Estimated by a model fitted to DFT

formula	symmetry	system	functional	result
theta-Al2O3	C2/m, No. 12	vanadium interstitial paired with the F interstitial	ML-HSE	binding energy (positive if they attract) (Fermi level at the conduction band's bottom) 0.28 eV
HfZrO4	Pc	nearest-neighbor pair of substitutional Ta on the Zr sublattice and substitutional Ca on the Zr sublattice, an ordered alloy	ML-HSE06	defect-pair binding energy for Ca_Zr(-2) + Ta_Zr(0) → Ca_Zr–Ta_Zr(-2) 0.09 eV
monoclinic HfO2	-	Sc on Hf's site next to interstitial Mn	ML-estimated HSE06	association energy for Sc_Hf(-1) + Mn_i(+2) → Sc_Hf–Mn_i(+1) 0.87 eV
4H-SiC	P63mc	extra, interstitial K atom beside Sn on the C site	ML-estimated HSE06	complex binding energy with E_F at the valence band's top -0.31 eV
monoclinic ZrO2	P21/c	one C atom in place of a host O atom as a nearest neighbour of a vacant Zr site	ML-estimated HSE06	complex binding energy with E_F at the host's own trapped hole's level 2.64 eV
beta-Ga2O3	C2/m	In_Ga-Se_O pair	estimated HSE06	binding energy for In_Ga(0) + Se_O(+2) → In_Ga–Se_O(+2) -0.08 eV
rutile TiO2	-	Si on the O sublattice adjacent to substitutional Fe on the Ti site	surrogate HSE06	energy gain upon Fe_Ti(-1) + Si_O(+6) → Fe_Ti–Si_O(+5) 0.89 eV
wurtzite AlN	P63mc	nearest-neighbour pair of a single C interstitial and La substituting for Al	estimated HSE06	E_B (neutral) 0.6 eV
silicon	-	interstitial Cu atom next to As at a site normally held by Si	ML-HSE06	neutral binding energy 0.43 eV
crystalline InGaZnO4, with Ga and Zn ordered in rows	-	1NN complex of the Ga monovacancy with Na occupying one Ga site	ML-estimated HSE06	charge-neutral pair binding energy 1.94 eV
diamond-cubic Ge	Fd-3m	one F atom in an interstitial position and the Cr interstitial side by side	ML-predicted HSE06	neutral complex dissociation energy 1.39 eV
ZB InP	-	I on P's site next to interstitial In	ML-estimated HSE06	fixed-charge binding energy for I_P(0) + In_i(+1) → I_P–In_i(+1) 0.27 eV